# A fitted model's guesses

When CsLuZnS3 (Cmcm) is calculated with ML-r2SCAN, the hole mass is 0.93 m_e.
We ran ML-r²SCAN+rVV10 on NaTlSeCl6 (C2221) and found that its hole mass is 3.3 m_e.
When Si27As4 (I-43m) is calculated with ML-r2SCAN, the hole mass is 0.47 m_e.
When SrMnSnSe4 (P21/c) is calculated with ML-r²SCAN+rVV10, the hole mass is 2.14 m_e.
When GeO6Sr2Ti (Fm-3m, #225) is calculated with ML-r2SCAN, the hole mass is 1.72 m_e.
We ran ML-r2SCAN on FMg2O4P (C2/c, #15) and found that its hole mass is 6.8 m_e.
We ran ML-r²SCAN+rVV10 on C8H6O4 (P21/c, #14) and found that its hole mass is 4.8 m_e.
We ran ML-HSE06 with spin-orbit coupling where it matters, averaged at 300 K, over all directions on Ag2S3Te (Cc, #9) (carriers: holes) and found that its mean hole mass in HSE06 is 1.43 mₑ.